{"compound": "Ir(111) on LaInO3(001) (orthorhombic perovskite structure)", "method": "ML-r²SCAN+rVV10 with HSE06 band edges", "electron Schottky barrier [eV]": 1.94}
{"compound": "Hf3LaN4", "space_group": "R-3m, #166", "method": "ML-DFT (r2SCAN)", "rigidity modulus [GPa]": 151}
{"compound": "SrHg2In2", "space_group": "I4/mmm", "method": "ML-DFT (r2SCAN)", "electron-phonon resistivity at 300 K [micro-ohm cm]": 19.9}
{"compound": "ScBi3S6", "space_group": "P21/m", "system": "(10-1) surface", "method": "ML-r²SCAN+rVV10", "specific surface energy [J/m^2]": 0.41}
{"compound": "WY2BaO7", "space_group": "P2_1/c, #14", "method": "ML-DFT (r2SCAN)", "high-frequency dielectric constant": 4.31}
{"compound": "amorphous Se29Si13S58", "method": "ML-r²SCAN with HSE06's shift", "remark": "a learned potential made the glass; this method failed a lab check", "predicted optical band gap (Tauc) [eV]": 1.98}
{"compound": "Sr(001) on LiTaO3(10−10) (lithium niobate structure)", "method": "ML-r²SCAN+rVV10", "remark": "this method failed a lab check", "ideal work of separation [J/m^2]": 1.25}
{"compound": "Cd3YP3", "space_group": "P6_3/mmc, #194", "method": "ML-hybrid DFT (HSE06)", "predicted bandgap energy [eV]": 1.23}
{"compound": "Mn4MoV", "space_group": "C2, #5", "method": "ML-DFT (r2SCAN)", "electron-phonon resistivity at 300 K [micro-ohm cm]": 116}
{"compound": "amorphous Y52B48 at 2.145 g/cm³", "method": "ML-r²SCAN+rVV10", "remark": "a learned potential made the glass", "E-modulus [GPa]": 74}
{"compound": "I4/mmm TiAl3(112)/Pcca BiGaO3(001) Schottky contact", "method": "ML-r²SCAN+rVV10 with HSE06 band edges", "remark": "this method failed a lab check", "electron Schottky barrier [eV]": 0.59}
{"compound": "I4/mcm Ba3TiS5(001) on Fm-3m ZrO2(111)", "method": "ML-r²SCAN+rVV10 with HSE06 band edges", "valence band offset ΔE_v (positive if lower in ZrO2) [eV]": 2.80}